ML-hybrid DFT (HSE06) predicts that Te on Sb's site in Ag3SbSe4 (Pmn21) (remark: further charges may be stable) has a (0/−1) CTL above the VBM of 0.66 eV.